## Sr2GaH4 (P63/m)
ML-r²SCAN+rVV10 results
estimated band gap: 0.10 eV

## tetragonal Pt4RhRu4 (I4/mmm, #139)
ML-DFT-r2SCAN results
estimated band gap: 0.00 eV

## NaLiV2Mo2O12 (P-1)
ML-r²SCAN+rVV10 results
estimated band gap: 2.68 eV

## YTiTaO6 (P21/c)
ML-r²SCANh results
estimated band gap: 4.89 eV

## monoclinic Ga2MgS6SeTe3 (Cm, #8)
ML-TASK results
estimated band gap: 1.37 eV

## rhombohedral Al2Ba3Si3 (R32, #155)
ML-DFT-r2SCAN results
estimated band gap: 0.00 eV

## monoclinic Al9Fe3Sm (C2/m, #12)
ML-DFT-r2SCAN results
remark: 4f levels left out
estimated band gap: 0.00 eV

## cubic LaMg3N3 (I4_132, #214)
ML-DFT-r2SCAN results
estimated band gap: 1.69 eV